Surrogate-model predictions

Q: What does surrogate DFT-HSE06 give for a complex of vanadium at an interstitial site and a substitutional zirconium impurity at the hafnium site in monoclinic hafnium dioxide?
A: The binding energy of the complex for (Zr_{Hf}–vanadium_{i})•• from Zr_{Hf}× + vanadium_{i}•• (energy released on pairing) is 0.06 eV.

Q: What does surrogate DFT-HSE06 give for the (Sn_{C} + N_{Si}) complex in 4H-carborundum?
A: The binding energy of the complex for p-type limit, E_F = E_v (energy released on pairing) is 1.15 eV.

Task: estimate the ML-DFT-HSE06 result for the (Ti_{Al} + S_{O}) complex in sapphire (aluminium oxide).
Answer: binding energy of the complex for (S_{O}–Ti_{Al})••• from S_{O}•• + Ti_{Al}• (energy released on pairing) -0.5 eV